formula & space group & theory & result \\
\hline
Co4PtGe & Amm2 & ML-r2SCAN & interband imaginary permittivity ε″ at 1.25 eV 36.3 \\
Sr7CuAlPt7O24 & R3m & ML-r2SCAN+U & A^U 0.53 \\
film of Bi$_2$O$_2$Se(103) [I4/mmm] on RuSi(100) [P2$_1$3] & - & ML-r2SCAN+rVV10 with HSE06 band edges & conduction band discontinuity ΔE$_c$ (positive if higher in the film) -0.73 eV \\
O$_4$SSr & I4$_1$/a, no. 88 & ML-r2SCAN+rVV10 & cohesive energy 5.19 eV atom⁻¹ \\